About these data: all values are estimated by a machine-learned model of the named method and are neither calculated nor measured. Some random noise has been added.

For Li at an interstitial site with Ti at an interstitial site as its nearest neighbour in bulk 2H-WSe2 (remark: all defects neutral), we find the ML-estimated HSE06 defect-defect binding energy to be 0.9 eV.
Q: What is the ML-estimated r2SCAN work of separation for LiYF4(112) (scheelite structure) coated with Ir(001), with 3.2e14 atoms/cm² of Si at the boundary (remark: not checked against measurements)? A: 0.2 J/m².
Using ML-estimated r2SCAN+rVV10, we find that the work of separation after relaxation for Ti(0001) in contact with rhombohedral trifluoride-type AlF3(10-10) across an interface containing 4.2e14 atoms/cm² of F (remark: this method failed a lab check: a work of adhesion's change between two substrates) is 1.3 J/m2.
With the ML-estimated HSE06 functional, the neutral-state binding energy for the first-neighbour pair formed by Nb on a host lattice site and Ba substituting for Ge in Ge (Fd-3m) works out to about 3.0 eV.
For the NiAl(110)/K-ended cubic perovskite-type KMgF3(001) stack with Cl impurities at 4.2e14 cm⁻² between the layers (remark: not checked against measurements), the relaxed adhesion energy (work per area to split the interface, minimized over which surface keeps the impurity) expected from ML-estimated r2SCAN is 0.2 J/m2.
The ML-estimated HSE06 pair binding energy (energy of the isolated neutral defects minus that of the neutral pair) for a defect pair in SiGe, ordered as zinc blende (the real alloy is random) with Cr at an interstitial site next to the Mn_Ge substitutional defect is about 2.4 eV.
[ML-estimated r2SCAN] The relaxed work of separation (impurity left on the energetically preferred surface) for an overlayer of Pd(001) on VB(101) (CrB structure) with Cl at an areal density of 10.4 nm^-2 at the buried interface (remark: not checked against measurements) is about 0.5 J/m2.
For the 1NN complex of substitutional F on the O site with the Mo_i defect in α-Al2O3 (remark: all defects neutral), the pairwise binding energy expected from ML-estimated HSE06 is -0.32 eV.
The predicted separation energy per unit area (after relaxation, impurity kept on the side that minimizes the energy) for the interface between Nb(110) and TiO2-ended BaTiO3(001) (cubic perovskite structure) containing 8.4 Zr atoms per square nanometre (remark: this method failed a lab check: a work of adhesion's change between two substrates), using ML-estimated r2SCAN+rVV10, is about 3.19 J/m2.
Using ML-estimated r2SCAN, we find that the dopant segregation energy (best interface site relative to the semiconductor interior, negative if the interface is preferred) for Se on the Si sublattice sitting between the LaRh3 film and the Si(111) surface (remark: an idealized interface) is about -2.0 eV.
For an extra Li atom between lattice sites directly beside Se on the Ge sublattice in Ge, the ML-estimated HSE06 association energy (energy released on pairing, with all species neutral) is 0.4 eV.
Question: For the Sn(100)/FeB-type TiSi(210) interface with 1/4 ML of S (remark: this method has passed no lab check, and failed one on pairs that react), what is the relaxed work of adhesion in ML-estimated r2SCAN+rVV10? Answer: about 0.8 J/m2.
Going by ML-estimated HSE06, the binding energy for a single Cu atom replacing Hf in the first coordination shell of Mn on the Si sublattice in hafnon, HfSiO4 (remark: all defects neutral) should be 1.8 eV.
